# Estimates from a network trained on simulations for known or invented materials (not calculations)

Compound; Symmetry; Case; Theory; Remark; Result
a-SiO2-HfO2-Sc2O3 (43.8 mol% HfO2 and 4.2 mol% Sc2O3, balance SiO2); -; -; ML-r²SCAN with HSE06's shift; "a learned potential made the glass; this method failed a lab check"; refractive index (633 nm) 1.760
hexagonal NiZnOS (11-20) surface; P6_3mc, hexagonal; -; ML-r2SCAN; -; direction-averaged surface stress (tensile positive) 0.30 N/m
rhombohedral Pd3S4; R-3m, rhombohedral; -; ML-r²SCAN+rVV10; -; imaginary part of the interband dielectric function at 3 eV 8.8
SrSi6N8(010)/InGaN2(110) [wurtzite (10-10)] heterojunction; -; -; ML-r²SCAN+rVV10 with HSE06 band edges; -; conduction band lineup (SrSi6N8 measured from InGaN2) 2.94 eV
tetragonal LaAu2Al4Si; P4/nmm, tetragonal; -; ML-r2SCAN; -; elastic stiffness C13 77 GPa
a-Se35Sb32Ge17Sn16; -; -; ML-r²SCAN+rVV10; a learned potential made the glass; mean bond length ⟨d⟩ 2.718 angstrom
tetragonal Sc2CoAgC; P4/mmm, tetragonal; -; ML-r2SCAN; -; real part ε1 of the complex permittivity for 633 nm light 3.8
orthorhombic Y2Mo3O12; Pba2, orthorhombic; 300 K; ML-r2SCAN; -; heat-capacity-weighted anharmonic linewidth-to-frequency ratio in percent 5.94
monoclinic Ge7Si9; Pm, monoclinic; B-for-Ge substitution (BGe); ML-HSE06; further charges may be stable; charge-state transition level (−/0) under the CBM 0.94 eV
PtTa2O6; C2/c; at 300 K; ML-r2SCAN; -; phonon frequency at which cumulative κ_lat reaches 50% of the total 53.6 cm-1
monoclinic Na2UGeO6; P2_1/c, monoclinic; -; ML-HSEsol; -; ρ 6.05 g cm⁻³
tetragonal Ag2CdO4; I4_1/a, tetragonal; -; ML-GW (G0W0@r²SCAN); -; estimated minimum vertical gap between the valence and conduction bands 1.90 eV
monoclinic SrNb2O6; -; Al-for-Nb substitution (AlNb); ML-r²SCAN with HSE06 band edges; further charges may be stable; charge-state transition level (0/+) under the CBM 3.21 eV
monoclinic Mg2CrTa2O8; P2_1/c, monoclinic; -; ML-r²SCAN+U; -; Young's modulus E 171 GPa
tetragonal BaY5Be13Ni; I4/mmm, tetragonal; -; ML-r2SCAN; -; visible light transmission (VLT) through a 10 nm film 31.9 %
ClRuF2; I-42d; -; ML-r2SCAN; -; absolute hydrostatic piezoelectric constant dh 0.26 pC/N
monoclinic K3BiI4Br2; C2, monoclinic; -; ML-r²SCAN+rVV10 shifted to the HSE06 gap; -; direct absorption coefficient at 589 nm 0.0 per μm
YNiPtSi2; I-4m2; -; ML-r2SCAN; -; 450 nm reflectance 40.5 %
hexagonal Na3Sr3Sb4As2; P-62m, hexagonal; -; ML-r²SCAN+rVV10; -; vt 2.14 km/s
Li2B2S4(SH)4; P21/c; at 300 K; ML-r²SCAN+rVV10; -; percent of lattice heat conduction due to interband phonon tunneling 21.2
P63/mmc Nb2AlC(0001) on Fd-3m Ge(111); -; -; ML-r²SCAN+rVV10; -; minimum interfacial distance 2.60 angstrom
orthorhombic MnGa2TeO8; Cmmm, orthorhombic; -; ML-r²SCAN+U; -; cv at 298 K 0.476 J g⁻¹ K⁻¹
orthorhombic TiGa2TeO8; Cmmm, orthorhombic; -; ML-r²SCAN+U; -; elastic stiffness C44 107.7 GPa
Sc4AuCSb; Cmcm; -; ML-r2SCAN; -; imaginary part of the interband dielectric function at 3 eV 12.5